Machine-learning estimates, not calculations

## Pm-3m ScPd3(100) on R3m BaTiO3(11-20)
ML-estimated r2SCAN+rVV10 results
remark: this method failed a lab check: work of separation
work of separation: 1.6 J/m²

## Pm-3m Ti3AlN(110) on I-42d CuAlS2(110)
ML-estimated r2SCAN+rVV10 results
remark: this method failed a lab check: work of separation
work of separation: 2.8 J/m²

## CuAu(101) on CaZrO3(001) (orthorhombic perovskite structure)
ML-estimated r2SCAN+rVV10 results
remark: this method failed a lab check: a work of adhesion's change between two substrates
work of separation: 1 J/m²

## Ni(001) in contact with ZrO2-terminated BaZrO<sub>3</sub>(001)
ML-estimated r2SCAN+rVV10 results
remark: this method failed a lab check: a work of adhesion's change between two substrates
work of separation: 1.7 J/m²

## PbF<sub>2</sub>(111) [Fm-3m] with a FePd(001) [P4/mmm] overlayer
ML-estimated r2SCAN+rVV10 results
remark: this method failed a lab check: work of separation
work of separation: 1.4 J/m²

## Zn(0001) in contact with polar orthorhombic hafnia-structured ZrO<sub>2</sub>(110)
ML-estimated r2SCAN+rVV10 results
remark: this method failed a lab check: a work of adhesion's change between two substrates
work of separation: 1 J/m²

## SrF<sub>2</sub>(111) [Fm-3m] with a Zr<sub>5</sub>Te<sub>6</sub>(10-10) [P-3m1] overlayer
ML-estimated r2SCAN+rVV10 results
remark: this method failed a lab check: work of separation
work of separation: 0.6 J/m²

## ScAlN<sub>2</sub>(010) [Pmc2<sub>1</sub>] [wurtzite (10-10)] with a ZrO<sub>2</sub>(001) [P4<sub>2</sub>/nmc] overlayer
ML-estimated r2SCAN+rVV10 results
work of separation: 2.1 J/m²

## PdCoO<sub>2</sub>(01-15) [R-3m] with an Ir<sub>3</sub>Si<sub>4</sub>(100) [Pnma] overlayer
ML-estimated r2SCAN+rVV10 results
work of separation: 4 J/m²

## Rb<sub>3</sub>AuO(110) [Pm-3m] with a P(010) [Cmce] overlayer
ML-estimated r2SCAN+rVV10 results
work of separation: 0.4 J/m²

## Ti<sub>3</sub>O(10-10) [P-31c] with a Zr(10-10) [P6<sub>3</sub>/mmc] overlayer
ML-estimated r2SCAN+rVV10 results
work of separation: 3.9 J/m²

## ZrTe<sub>2</sub>(0001) [P-3m1] with a Ti<sub>2</sub>AlC(0001) [P6<sub>3</sub>/mmc] overlayer
ML-estimated r2SCAN+rVV10 results
work of separation: 2.1 J/m²

## Li(110) on CoSi(001) (FeSi structure)
ML-estimated r2SCAN+rVV10 results
remark: this method has passed no lab check, and failed one on pairs that react
work of separation: 2.3 J/m²

## Bi<sub>2</sub>S<sub>3</sub>(100) [Pnma] with a ScSi(010) [Cmcm] overlayer
ML-estimated r2SCAN+rVV10 results
remark: this method failed a lab check: work of separation
work of separation: 1.3 J/m²

## YbSi<sub>2</sub>(11-20) [P6/mmm] with a Nb<sub>4</sub>AlC<sub>3</sub>(0001) [P6<sub>3</sub>/mmc] overlayer
ML-estimated r2SCAN+rVV10 results
work of separation: 3.2 J/m²

## GaAs(111)B [F-43m] with a CoPt(100) [P4/mmm] overlayer
ML-estimated r2SCAN+rVV10 results
remark: this method failed a lab check: work of separation
work of separation: 2.8 J/m²

## ZnS(110) [F-43m] with a WB<sub>2</sub>(0001) [P6<sub>3</sub>/mmc] overlayer
ML-estimated r2SCAN+rVV10 results
remark: this method failed a lab check: work of separation
work of separation: 2.7 J/m²

## Pd(111) [Fm-3m] with a SiTe<sub>2</sub>(10-10) [P-3m1] overlayer
ML-estimated r2SCAN+rVV10 results
work of separation: 2.5 J/m²

## P-6m2 MoP(10-11) on I-42d CuAlTe2(110)
ML-estimated r2SCAN+rVV10 results
remark: this method failed a lab check: work of separation
work of separation: 1.8 J/m²

## NbSe<sub>2</sub>(0001) [P6<sub>3</sub>/mmc] with a CuMnAs(100) [P4/nmm] overlayer
ML-estimated r2SCAN+rVV10 results
work of separation: 1.1 J/m²

## Co<sub>2</sub>FeAl(111) [Fm-3m] with a Pt<sub>2</sub>Si<sub>3</sub>(0001) [P6<sub>3</sub>/mmc] overlayer
ML-estimated r2SCAN+rVV10 results
work of separation: 4.9 J/m²

## Bi<sub>2</sub>S<sub>3</sub>(100) [Pnma] with a Rh<sub>2</sub>P(110) [Fm-3m] overlayer
ML-estimated r2SCAN+rVV10 results
remark: this method failed a lab check: work of separation
work of separation: 1.1 J/m²

## NiAl(110) on ScN(001) (rock salt structure)
ML-estimated r2SCAN+rVV10 results
remark: this method failed its lab check
work of separation: 1.2 J/m²

## TbHg(111) [Pm-3m] with an AuZn(100) [Pm-3m] overlayer
ML-estimated r2SCAN+rVV10 results
work of separation: 2.6 J/m²